Estimated by a model fitted to DFT

Within ML-r2SCAN+rVV10, a cubic hafnium carbide (100)/α-Al(100) stack is found to have a work of separation per unit area of 2.23 J m⁻². Within ML-r2SCAN+rVV10, I4122 CdAs2(100) on Pnma BiCuS2(100) is found to have a work of separation per unit area of 0.64 J m⁻². Within ML-r2SCAN+rVV10, a cubic gallium phosphide (110)/monoclinic Gd3BiO3(20-1) stack is found to have a work of separation per unit area of 1.48 J m⁻². Within ML-r2SCAN+rVV10, P4/mmm CoPt(001) on P42/ncm AuI(001) (remark: this method failed a lab check: work of separation) is found to have a work of separation per unit area of 0.9 J m⁻². a cubic zirconium nitride (100)/orthorhombic V6Si5(010) stack was studied in ML-r2SCAN+rVV10, where its work of separation per unit area equals 2.34 J m⁻². Within ML-r2SCAN+rVV10, a cubic NiMnSb(100)/orthorhombic Sr3Sn2O7(100) stack (remark: this method failed a lab check: work of separation) is found to have a work of separation per unit area of 1.77 J m⁻². a cubic iron(100)/hexagonal Zr5Al3C(0001) stack was studied in ML-r2SCAN+rVV10, where its work of separation per unit area equals 3.83 J m⁻². Within ML-r2SCAN+rVV10, an orthorhombic scandium aluminate (100)/cubic aluminum arsenide (110) stack is found to have a work of separation per unit area of 0.9 J m⁻². Within ML-r2SCAN+rVV10, P21/c LaTaO4(100) on Pnma LaGaO3(100) is found to have a work of separation per unit area of 1.61 J m⁻². Within ML-r2SCAN+rVV10, a trigonal titanium diselenide (0001)/loellingite iron diarsenide (101) stack (remark: this method failed a lab check: work of separation) is found to have a work of separation per unit area of 0.8 J m⁻². Within ML-r2SCAN+rVV10, Co(0001) on MgSiN2(100) (β-NaFeO2 structure) (remark: this method failed its lab check) is found to have an interface separation energy of 2.37 J m⁻². Within ML-r2SCAN+rVV10, Pm-3m ScRh3(111) on P42/mnm CoF2(110) (remark: this method failed a lab check: work of separation) is found to have a work of separation per unit area of 1.26 J m⁻². a tetragonal Hf2Ge(101)/orthorhombic V3B4(001) stack was studied in ML-r2SCAN+rVV10, where its work of separation per unit area equals 4.21 J m⁻². the calcium(001)/thortveitite-structured yttrium disilicate (111) interface was studied in ML-r2SCAN+rVV10 (remark: this method failed a lab check: a work of adhesion's change between two substrates), where its interface separation energy equals 1.2 J m⁻². a tetragonal Hf3Si2(110)/tetragonal cadmium tin phosphide (110) stack was studied in ML-r2SCAN+rVV10 (remark: this method failed a lab check: work of separation), where its work of separation per unit area equals 3.09 J m⁻². a WC-type zirconium monotelluride (11-20)/cubic zinc sulfide (111)B stack was studied in ML-r2SCAN+rVV10 (remark: this method failed a lab check: work of separation), where its work of separation per unit area equals 1.35 J m⁻². Within ML-r2SCAN+rVV10, a cubic zinc aluminate (110)/cubic zinc selenide (110) stack is found to have a work of separation per unit area of 1.02 J m⁻². an α-Ti3AlC2(0001)/rhombohedral Ti5Al2C3(0001) stack was studied in ML-r2SCAN+rVV10, where its work of separation per unit area equals 4.64 J m⁻². Within ML-r2SCAN+rVV10, Ir(001) on LaPO4(010) (monazite structure) (remark: this method failed a lab check: a work of adhesion's change between two substrates) is found to have an interface separation energy of 0.86 J m⁻². Within ML-r2SCAN+rVV10, a C49 zirconium disilicide (010)/tetragonal CuAu(001) stack is found to have a work of separation per unit area of 3.52 J m⁻². Within ML-r2SCAN+rVV10, an orthorhombic Ag3Sn(001)/NaCl-type lanthanum bismuthide (100) stack is found to have a work of separation per unit area of 1.17 J m⁻². Pm-3n Nb3Pt(111) on P63/mmc PtSb(10-11) was studied in ML-r2SCAN+rVV10, where its work of separation per unit area equals 3.83 J m⁻². a hcp osmium(0001)/tetragonal diiron boride (101) stack was studied in ML-r2SCAN+rVV10, where its work of separation per unit area equals 4.81 J m⁻². a hexagonal SrAg5(0001)/orthorhombic vanadium monoboride (010) stack was studied in ML-r2SCAN+rVV10, where its work of separation per unit area equals 2.82 J m⁻².